compound; symmetry; case; theory; remark; result
ZrRu2CP; Cmmm; -; ML-r2SCAN meta-GGA; -; modulus of rigidity (G) 97 GPa
Cs6PbI8; R-3; neutral I vacancy, I-rich; ML-r²SCAN+rVV10; -; E_f 3.15 eV
a-ZrO2 with a Ta3Si metal gate; -; -; ML-r2SCAN meta-GGA; "a learned potential made the glass; this method failed a lab check"; effective work function (EWF) 3.98 eV
Na3Y3SnF16; P-4; -; ML-r2SCAN meta-GGA; -; heat of formation -3.72 eV atom⁻¹
PtO2N2; R-3m; O-site F (F_O); ML-r²SCAN+rVV10 with HSE06 band edges; further charges may be stable; charge-state transition level (+1/0) referenced to the VBM 1.45 eV
ZrNb2CdRe2O15; P1; -; ML-HSE06 hybrid DFT; -; low-frequency dielectric constant 17.5
Pr2Pd2In; P4/mbm; -; ML-r2SCAN meta-GGA; -; intraband plasma frequency 3.59 eV
glassy Si17Hf13.1Zr8.5O29.4N31.9; -; -; ML-r²SCAN+rVV10; a learned potential made the glass; Young's modulus E 150 GPa